Source of all values: a machine-learned model estimating the named method's output, not calculations or measurements. Some random noise has been added.

The entry for one Fe atom in an interstitial position at the Li (bcc)/Si(111) interface (remark: an idealized interface) records the ML-predicted r2SCAN interfacial segregation energy (energy at the preferred interface site, taking the semiconductor interior as zero) as -0.9 eV.
Estimated relaxed separation energy per unit area for Sr(001)/TiC(001) (rock salt structure) with 6.2e14 atoms/cm² of Ti between film and substrate (remark: not checked against measurements) (ML-predicted r2SCAN): 1.5 J/m2.
The value we adopt for the ML-predicted HSE06 neutral-pair binding energy (positive when the pair is more stable than its separate neutral parts) of an extra Fe atom between lattice sites in the first coordination shell of a single Ta atom replacing Si in SiGe, ordered as zinc blende (the real alloy is random) is 1.6 eV.
The ML-predicted r2SCAN number for the segregation energy per dopant atom of a single Cl interstitial in the interfacial region of Sc/SiGe(110) (remark: an idealized interface) is about -4.8 eV.
Result for the N_i defect at the buried interface of Sr-covered Si(111) (remark: an idealized interface), ML-predicted r2SCAN level, bulk-to-interface segregation energy: -2.28 eV.
The ML-predicted r2SCAN value of the relaxed adhesion energy (work per area to split the interface, minimized over which surface keeps the impurity) for Zn(0001) on CrB-type NbB(111) with C impurities at 8.5e14 cm⁻² between them (remark: not checked against measurements) is 0.8 J/m2.
The binding energy (drop in energy from two distant neutral defects to one neutral pair) that ML-predicted HSE06 assigns to the nearest-neighbour pair of substitutional O on the Sb site and Mo occupying one Ga site in zinc-blende GaSb is 0.9 eV.
The predicted binding energy (cost of moving the two defects far apart, all species neutral) for the W vacancy next to an interstitial C atom in WS2 (P63/mmc), using ML-predicted HSE06, is 1.9 eV.
According to ML-predicted HSE06, the binding energy for the Co_C substitutional defect and the Cu interstitial in adjacent positions in the C lattice (remark: all defects neutral) equals 5.3 eV.
When the first-neighbour pair formed by Ni at a site normally held by Si and one Au atom in an interstitial position in silicon (remark: all defects neutral) is treated with ML-predicted HSE06, the pair binding energy is about 2.09 eV.
With ML-predicted r2SCAN, the best-site segregation energy (interface minus semiconductor interior) for Sn occupying one Ge site sitting between the amorphous Lu0.8Nb0.2O1.7 film and the Ge(001) surface (remark: an idealized interface; a learned potential made the glass) is -0.5 eV.
Checked the ML-predicted r2SCAN interface segregation energy (lowest-energy interface site minus semiconductor bulk site) for a single Ga atom replacing Si at the interface that SiGe(110) forms with Sc (hcp) (remark: an idealized interface) and got about -0.5 eV.
The binding energy (drop in energy from two distant neutral defects to one neutral pair) for bulk hexagonal BN with the Br-on-N substitution sitting right next to Re at a site normally held by B, according to ML-predicted HSE06, is 5.56 eV.
Modelling TaPt3 on Si(110) with a substitutional In atom at the interface (remark: an idealized interface) with ML-predicted r2SCAN, one finds that the bulk-to-interface segregation energy is -1.4 eV.
